Predictions of a model fitted to DFT for possibly hypothetical materials (not calculations):

- Sc₇MnIr₂₁Rh (I4̄, #82): ML-r2SCAN meta-GGA unscreened plasma frequency 2.59 eV